Surrogate-model predictions

{"formula": "monoclinic HfO₂", "sg": "P2₁/c", "case": "substitutional Li on the Hf site paired with Co in an interstitial position", "xc": "ML-estimated DFT-HSE06", "remark": "shallow levels aren't counted", "(-/2-) level relative to the valence band maximum [eV]": 3.74}
{"formula": "alpha-quartz SiO2", "sg": "P3221", "case": "Hf on Si's site next to interstitial Fe", "xc": "estimated DFT-HSE06", "remark": "shallow levels aren't counted", "(2+/+) level relative to the valence band maximum [eV]": 1.52}